Surrogate-model predictions for possibly hypothetical materials.

We ran ML-r²SCAN on Ti3CoGe2C (Fd-3m) and found that its predicted VBM–CBM gap is 0.00 eV.

We ran ML-r²SCAN on Rh in Co at 550 K and found that its grain-boundary segregation free energy ΔG_seg is -0.23 eV.

We ran ML-r²SCAN+rVV10 on amorphous Al9S53Se30Ga8 (remark: a learned potential made the glass) and found that its Young modulus is 16.8 GPa.

We ran ML-RPBE on the BaAl2HfO6(110) surface (C2/c) and found that its E_ads of CO (RPBE) is -0.31 eV.

We ran ML-r²SCAN on a learned potential's paths on vacancy-mediated gallium self-diffusion in LiGa2Sn7Au5 (Pm) (path: the easiest) and found that its diffusion energy barrier is 1.07 eV.

When the Zr2Ta5WFe11(11-20) surface (P-6m2) is calculated with ML-r²SCAN, the E_surf is 2.71 J/m².

When K15Li6I3O22 (P3m1) is calculated with ML-HSEsol, the predicted VBM–CBM gap is 3.00 eV.

When the Tl2LaNpS4(10-1) surface (P2/m) is calculated with ML-r²SCAN, the E_surf is 0.33 J/m².

We ran ML-r²SCAN on CsAcSi2Ba4 (R-3m) and found that its B0 is 12.8 GPa.

When KCeSiTe4 (P21) is calculated with ML-r²SCAN+rVV10 and HSE06, the total (electronic + ionic) dielectric constant is 10.7.

We ran ML-r²SCAN+rVV10 on the (101) surface of MgHfVN3 (P21/m) and found that its workfunction is 3.09 eV.

We ran an ML model of the study of adsorption in HSE06+D4 (starting from r²SCAN's structures) on the BaSrAgPd(110) surface (P4/mmm) and found that its adsorption energy E_ads of H2O calculated using HSE06 with the D4 dispersion correction is -0.74 eV.

When MgAuAl (P4/nmm) is calculated with ML-r²SCAN, the plasma energy is 7.21 eV.

We ran ML-HSE06 + spin-orbit coupling on Cd0.25Mg0.75S/Ge on Si0.75Ge0.25(001) (remark: this method failed a lab check) and found that its conduction band offset of Ge with respect to Cd0.25Mg0.75S is -0.05 eV.

We ran ML-r²SCAN with HSE06 band edges on interstitial H in AgInS2 (Pna21) (in the growth that favours it most) (remark: further charges may be stable) and found that its E_form (EF at midgap) is 0.98 eV.

When Ti3VRu2 (P4/mmm) is calculated with ML-r²SCAN, the plasma energy is 3.19 eV.